# Approximate values from a learned model for materials that may not exist (not simulated directly)

## Pm-3m VTc(100) on I-42d CuInTe2(110)
ML-r²SCAN+rVV10 results
remark: this method failed a lab check
work of separation per unit area: 2.60 J m-2

## Fm-3m Fe3Si(111) on top of Fd-3m Si(111)
ML-r²SCAN+rVV10 results
remark: this method failed a lab check
work of separation per unit area: 3.86 J m-2

## Im-3m W(110) on Fd-3m Ge(100)
ML-r²SCAN+rVV10 results
remark: this method failed a lab check
work of separation per unit area: 3.23 J m-2

## P6_3mc CdS(10-10) on top of P2_1/c BaO2H2(001)
ML-r²SCAN+rVV10 results
remark: this method failed a lab check
work of separation per unit area: 0.69 J m-2

## Fm-3m SrTe(100) on top of P-3m1 Ta2C(0001)
ML-r²SCAN+rVV10 results
remark: this method failed a lab check
work of separation per unit area: 1.67 J m-2

## I4/m Hf5Te4(100) on top of I4/mmm ZrAl3(101)
ML-r²SCAN+rVV10 results
remark: this method failed a lab check
work of separation per unit area: 1.37 J m-2

## Cmcm SnSe(111) on top of P6_3/mmc Mg(0001)
ML-r²SCAN+rVV10 results
remark: this method failed a lab check
work of separation per unit area: 0.83 J m-2

## F-43m NiMnSb(100) on top of R-3m Bi(01-12), lattice match 4
ML-r²SCAN+rVV10 results
remark: this method failed a lab check
work of separation per unit area: 1.73 J m-2

## Fm-3m PbSe(100) on top of P4_2/mnm SnO2(100), lattice match 2
ML-r²SCAN+rVV10 results
remark: this method failed a lab check
work of separation per unit area: 0.49 J m-2

## Im-3m Li(110) on top of Fm-3m ScAs(100), lattice match 2
ML-r²SCAN+rVV10 results
remark: this method failed a lab check
work of separation per unit area: 1.25 J m-2

## R-3m Sb(0001) on top of P4_2/mnm SnO2(101)
ML-r²SCAN+rVV10 results
remark: this method failed a lab check
work of separation per unit area: 0.65 J m-2

## P4/mmm FeNi(100) on top of Pnnm FeAs2(010)
ML-r²SCAN+rVV10 results
remark: this method failed a lab check
work of separation per unit area: 2.85 J m-2

## P63/mmc Ti(0001) on Cmcm Sr3Sn2O7(100)
ML-r²SCAN+rVV10 results
remark: this method failed a lab check
work of separation per unit area: 1.87 J m-2

## Fddd Sc2Se3(001) on Fm-3m NaI(100)
ML-r²SCAN+rVV10 results
remark: this method failed a lab check
work of separation per unit area: 0.41 J m-2

## P6_3/mmc Zr2InN(0001) on top of I-42d CuAlSe2(101)
ML-r²SCAN+rVV10 results
remark: this method failed a lab check
work of separation per unit area: 2.42 J m-2

## Fm-3m Co2FeAl(100) on top of P2_1/c HfO2(10-1)
ML-r²SCAN+rVV10 results
remark: this method failed a lab check
work of separation per unit area: 1.96 J m-2

## P6_3/mmc Ti2AlC(0001) on top of I-42m NiSi3P4(100)
ML-r²SCAN+rVV10 results
remark: this method failed a lab check
work of separation per unit area: 3.87 J m-2

## I4/mmm SrO2(001) on top of P6_222 CrSi2(10-10)
ML-r²SCAN+rVV10 results
remark: this method failed a lab check
work of separation per unit area: 4.07 J m-2

## P2_1/m Ir4Si5(001) on top of Fm-3m Na2Te(111)
ML-r²SCAN+rVV10 results
remark: this method failed a lab check
work of separation per unit area: 0.72 J m-2

## Ia-3 In2O3(110) on P63/m Nb3Te4(10-10)
ML-r²SCAN+rVV10 results
remark: this method failed a lab check
work of separation per unit area: 1.72 J m-2

## Fm-3m NaBr(100) on top of Pm-3m FeNi3(100)
ML-r²SCAN+rVV10 results
remark: this method failed a lab check
work of separation per unit area: 0.83 J m-2

## Pm-3m SrHg(100) on top of Pnma SrCaSi(100)
ML-r²SCAN+rVV10 results
remark: this method failed a lab check
work of separation per unit area: 1.21 J m-2

## P63/mmc BN(0001) on P63/mmc CaIn2P2(0001)
ML-r²SCAN+rVV10 results
remark: this method failed a lab check
work of separation per unit area: 0.31 J m-2

## Fm-3m SrF2(110) on top of I4/mmm XeF2(101)
ML-r²SCAN+rVV10 results
remark: this method failed a lab check
work of separation per unit area: 0.24 J m-2

## Pm-3m LaB6(111) on top of Fm-3m AgCl(100)
ML-r²SCAN+rVV10 results
remark: this method failed a lab check
work of separation per unit area: 0.89 J m-2

## I-42m Cu2CdGeSe4(001) on top of P-3m1 Ge2Sb2Te5(0001)
ML-r²SCAN+rVV10 results
remark: this method failed a lab check
work of separation per unit area: 0.41 J m-2

## Pm-3n Nb3Te(110) on Fm-3m CaF2(110)
ML-r²SCAN+rVV10 results
remark: this method failed a lab check
work of separation per unit area: 1.22 J m-2

## Pnma YScO3(100) on top of F-43m GaAs(100), lattice match 2
ML-r²SCAN+rVV10 results
remark: this method failed a lab check
work of separation per unit area: 1.04 J m-2

## Ia-3 Y2O3(110) on top of R-3m RbNdO2(0001)
ML-r²SCAN+rVV10 results
remark: this method failed a lab check
work of separation per unit area: 0.53 J m-2

## R-3 NaBiO3(0001) on top of F-43m InP(100)
ML-r²SCAN+rVV10 results
remark: this method failed a lab check
work of separation per unit area: 1.53 J m-2

## Cmce P(010) on Pbam PbZrO3(100), fit 3
ML-r²SCAN+rVV10 results
remark: this method failed a lab check
work of separation per unit area: 0.39 J m-2

## I4/mmm MoSi2(001) on top of P-4m2 HgSrSe2(112) [zincblende (110)]
ML-r²SCAN+rVV10 results
remark: this method failed a lab check
work of separation per unit area: 1.11 J m-2